ML-r2SCAN gives Cs2LiCuH4 (space group Fddd) a CBM effective mass of 0.62 m_e.
ML-r2SCAN predicts that SrP (space group P21/m) has a CBM effective mass of 0.48 m_e.
ML-HSE06 with spin-orbit coupling where it matters, over all directions predicts that SbMn2Br5 (space group I4/mcm) has a CBM effective mass of 0.75 m_e.
ML-r2SCAN gives RbTl2BrF8 (space group I-4m2) a CBM effective mass of 2.11 m_e.
ML-r2SCAN predicts that ordered Sr2.5Ca2.5P3O13 (space group P2/c) has a CBM effective mass of 0.96 m_e.
ML-r2SCAN predicts that Ba2Tc3O8 (space group C2/m) has a CBM effective mass of 9.4 m_e.
ML-r2SCAN+rVV10 predicts that Rb4H2ClF (space group P2/m) has a CBM effective mass of 0.63 m_e.
ML-r2SCAN predicts that K3NaYbMnH7 (space group P21/c) has a CBM effective mass of 1.11 m_e.
ML-r2SCAN predicts that Th2Se5 (space group Pbcn) has a CBM effective mass of 0.56 m_e.
ML-r2SCAN+rVV10 predicts that SrCa5Se6 (space group C2/m) has a CBM effective mass of 0.39 m_e.
ML-r2SCAN+rVV10 predicts that Ba2Ra2Zr3S10 (space group P-43m) has a CBM effective mass of 0.32 m_e.
ML-r2SCAN+rVV10 predicts that C10H8CuS2O6V2 (space group P-1) has a CBM effective mass of 18.8 m_e.
ML-r2SCAN+rVV10 predicts that B22H18 (space group P-1) has a CBM effective mass of 4.4 m_e.
ML-r2SCAN, without spin-orbit coupling, over all directions gives MgVSi2O7 (space group P1) a CBM effective mass of 9.7 m_e.
ML-r2SCAN predicts that Y(SO4)(OH) (space group P21) has a CBM effective mass of 2.57 m_e.
ML-r2SCAN predicts that UGe2TePb2O12 (space group C2/c) has a CBM effective mass of 28 m_e.
ML-r2SCAN+rVV10 gives C4H3BrN2O (space group P21/c) a CBM effective mass of 4.7 m_e.
ML-r2SCAN gives Ca3O2(AsO4) (space group Cmc21) a CBM effective mass of 4.6 m_e.
ML-r2SCAN predicts that CsRb2Zr2TiF11 (space group P4/mbm) has a CBM effective mass of 11.4 m_e.
ML-r2SCAN predicts that Na2AgSc3S6 (space group C2/m) has a CBM effective mass of 0.87 m_e.
ML-r2SCAN gives Tm4Si2O7S3 (space group I41/amd) a CBM effective mass of 1.37 m_e.
ML-r2SCAN+rVV10 predicts that Cu7H7ClN4 (space group P21/c) has a CBM effective mass of 0.91 m_e.
ML-r2SCAN+U predicts that Sc7Ni3IO13 (space group F-43c) has a CBM effective mass of 3.7 m_e.
ML-r2SCAN+U+rVV10 predicts that NH4Mg(HCO2)I2 (space group Pm) has a CBM effective mass of 0.45 m_e.